Approximate values: calculated results with some random noise added.

For the NaTaO3–BaTiO3 heterointerface, strained to NaTaO3 (001) (remark: this method failed a lab check: barrier for electrons), the conduction band offset ΔEc (positive if lower in NaTaO3) expected from approximate dielectric-dependent hybrid + spin-orbit coupling is about -0.6 eV.
As for the HgMgTe (Hg content 12.5%)–CdSTe (Te content 93.75%) heterointerface, strained to CdTe (001), the conduction band offset ΔEc (positive if lower in Hg0.125Mg0.875Te) with approximate HSE06 + spin-orbit coupling comes out at -0.88 eV.
The approximate HSE06 + spin-orbit coupling prediction for the conduction band offset ΔEc (positive if lower in InAs) of the InAs–InAsP (P content 56.25%) heterointerface, strained to InAs0.4375P0.5625 (110) is about 0.35 eV.
Evaluating the conduction band offset ΔEc (positive if lower in AlAs0.8125P0.1875) for the AlAsP (P content 18.75%)–AlAs heterointerface, strained to AlAs0.8125P0.1875 (001) with approximate HSE06 + spin-orbit coupling gives about 0.25 eV.
